ML-r2SCAN+U and HSE06 gives CaLaTiSnO6 (P1) a maximum piezoelectric strain constant in shear of 6.6 pC/N.
ML-r²SCAN gives CsNaSeCl6 (P312) an electron effective mass along [001] of 2.44 mₑ.
ML-r²SCAN predicts that TaNb3Mn (P-1) has an imaginary part of the dielectric constant due to interband transitions at 1.25 eV of 42.1.
ML-r²SCAN predicts that ScGeTaO6 (P42nm) has an estimated direct band gap with SOC of 2.95 eV.
ML-r2SCAN shifted to the HSE06 gap gives Na3PtAl3O8 (R-3m) a photon energy at which the direct absorption coefficient reaches 10 μm⁻¹ of 5.62 eV.
ML-r2SCAN+U and HSE06 gives ZnNiSiO4 (Pnma) a maximum polar-mode LO frequency ω_LO of 1063 1/cm.
ML-HSE06 predicts that a (010) slab of ZrTiCo2Sb2 (Pm) (from the bulk band edges) has an EA of 3.07 eV.
ML-r2SCAN+rVV10 predicts that Cr3NiTeSe2 (I4/mmm) has a cohesive energy per atom of 3.90 eV per atom.
ML-r²SCAN gives NbIrSi (Pnma) a ρλ of 51.9 ×10⁻¹⁶ Ω m².
ML-r2SCAN+rVV10 predicts that La4Sc6In2TeN2 (P-1) has a root-mean-square Fermi velocity of 2.02 ×10⁵ m/s.
ML-r²SCAN predicts that Pd2ZnSi (Cmcm) has a root-mean-square Fermi velocity of 7.61 ×10⁵ m/s.
ML-r2SCAN+rVV10 gives HgCa7Te8 (F-43m) (temperature: 300 K) a heat-capacity-weighted anharmonic linewidth (% of frequency) of 2.90.